Estimates for ideal, clean interfaces

ML-r2SCAN+rVV10 predicts that orthorhombic Ir2Si(001) with a hexagonal Cd(0001) overlayer has a work of interfacial separation of 2.3 J/m².
ML-r2SCAN+rVV10 predicts that the Cr(110)–wolframite-type MgWO4(010) interface (remark: this method failed a lab check: a work of adhesion's change between two substrates) has a work of separation (WoS) of 1.47 J/m².